Estimates, from a fitted model

# ML-estimated thermal conductivity k [W/(m K)]; ML-estimated Debye temperature [K]; ML-estimated highest phonon frequency [meV]; ML-estimated formation energy [eV/atom]; ML-estimated hardness [GPa]
monoclinic MnAs₂ (P2₁/c) = 4.1 360 35.2 -0.27 5.1
HLuO₆Ti₂ = 2.5 480 194 -3.1 8.2
Sc6Hf6Mo2S25 = 2.4 280 49.1 -1.8 3.30
CO13P5Y3 = 3.6 400 171 -2.8 6.5
CuOs₃O₇ = 18 400 95.1 -1.0 11.6
cubic CuCr₀.₃₇Sn₁.₆₃S₄ (Fd3̄m) = 1.2 280 45.0 -0.55 3.02
Zn0.99Mg0.01Te = 10 220 26.0 -0.61 1.17
CeCuSCl₂ = 1.0 240 38.9 -1.9 1.89
LiLaTe₂O₈ = 2.4 370 99.8 -1.9 4.88
V₂CoS₄ = 3.6 390 49.2 -0.9 4.42
tetragonal AgBiSeTe (P4/nmm) = 0.47 160 18.7 -0.25 0.59
CaBe₂Sb₂ = 7.3 320 56.0 -0.43 4.23
Ga₀.₆₈Sb₁.₃₂O₀.₀₁₅ = 3.5 230 29.9 -0.16 3.19
Cr₀.₉Nd₀.₁KS₂ = 2.1 340 43.1 -1.3 3.03
ZrAlIr = 12 270 43.5 -0.9 9.3
YCuSb₂ = 23 220 22.7 -0.71 2.40